Wherever a method is named below, the value is a machine-learned estimate of what it would give, not a calculation or measurement. Some random noise has been added.

Going by ML-estimated HSE06, the pair stabilization energy (energy saved by combining two neutral defects into a neutral complex) for the nearest-neighbour configuration of Mg occupying one Ge site and interstitial Mn in SiGe, ordered as zinc blende (the real alloy is random) should be 2.0 eV.
Our ML-estimated HSE06 estimate of the binding energy (drop in energy from two distant neutral defects to one neutral pair) for a complex of the W_i defect and substitutional Ta on the Ge site at nearest-neighbour separation in germanium is about 2.0 eV.
For the binding energy for SiGe (F-43m) with W at an interstitial site sitting right next to one Ga atom in place of a host Ge atom (remark: all defects neutral), the ML-estimated HSE06 value is 0.8 eV.
The ML-estimated HSE06 number for the pair binding energy (energy of the isolated neutral defects minus that of the neutral pair) of one Cr atom in an interstitial position and a substitutional Ca atom in adjacent positions in the Ge (Fd-3m) lattice is 2.10 eV.
For the Ti_i defect added to a vacancy with one Mg on neighbouring lattice sites in silicon, we find the ML-estimated HSE06 incremental binding energy (separate cluster and interstitial minus the combined complex, all neutral) to be 2.27 eV.
For Pd at an interstitial site as a nearest neighbour of the Ni_Si substitutional defect in silicon, the defect-pair binding energy (all species neutral, positive for attraction) at the ML-estimated HSE06 level of theory is about 1.57 eV.
The ML-estimated HSE06 capture energy (drop in energy on adding one neutral interstitial to the neutral cluster) for the defect in silicon made by adding one Mn atom in an interstitial position to a complex of one vacancy and four N on adjoining lattice sites is about 0.81 eV.
In the ML-estimated HSE06 description of the first-neighbour pair formed by one Te atom in place of a host Si atom and Y on the Si sublattice in Si (Fd-3m), the pairing energy (isolated neutral defects minus neutral pair, positive if bound) is 2.6 eV.
With exchange and correlation described by ML-estimated HSE06, the defect binding energy (pair and separate parts all uncharged, positive means bound) for the 1NN complex of As substituting for Ge with an extra O atom between lattice sites in SiGe is 0.2 eV.
Entry for Cu at an interstitial site bound to a vacancy with three Sb on neighbouring lattice sites in Si (Fd-3m) (remark: all defects neutral): ML-estimated HSE06 interstitial trapping energy = 2.73 eV.
In the case of interstitial vanadium trapped by a vacancy whose nearest neighbours include two Al in germanium (remark: all defects neutral), the binding energy of the added interstitial from ML-estimated HSE06 is 2.5 eV.
We consider P occupying one Si site adjacent to the C-on-Ge substitution in SiGe (remark: all defects neutral), for which the ML-estimated HSE06 pair binding energy is 0.01 eV.
